crystal  method  remark  work of separation W_sep without relaxation [J/m2]
interface between crystalline VC and amorphous ZrO₂, interfacial oxygen 2 nm⁻²  ML-DFT-r2SCAN  a learned potential made the glass  3.28
interface between largely disordered SrW and amorphous HfO₂, interfacial oxygen 7 nm⁻²  ML-DFT-r2SCAN  a learned potential made the glass  2.79
interface between largely disordered NiZr and amorphous HfO₂, interfacial oxygen 7 nm⁻²  ML-DFT-r2SCAN  a learned potential made the glass  3.73
interface between W₃Nb and amorphous ZrO₂  ML-DFT-r2SCAN  a learned potential made the glass  3.28
interface between BiHf and amorphous HfO₂  ML-DFT-r2SCAN  a learned potential made the glass  1.54
interface between crystalline Mo₃Pd and amorphous ZrO₂, interfacial oxygen 7 nm⁻²  ML-DFT-r2SCAN  a learned potential made the glass  2.46
interface between Lu₃Ti and amorphous ZrO₂  ML-DFT-r2SCAN  a learned potential made the glass  4.90
Ba3Re on amorphous ZrO2  ML-DFT-r2SCAN  a learned potential made the glass  2.85
Ta3Sb on amorphous Al2O3  ML-DFT-r2SCAN  a learned potential made the glass  0.72
interface between crystalline MnSnC₂ and amorphous ZrO₂, interfacial oxygen 2 nm⁻²  ML-DFT-r2SCAN  a learned potential made the glass  2.35
interface between crystalline Hf₃RuC₄ and amorphous HfO₂  ML-DFT-r2SCAN  a learned potential made the glass  2.01
interface between crystalline Ta₃Hf and amorphous Al₂O₃  ML-DFT-r2SCAN  a learned potential made the glass  3.49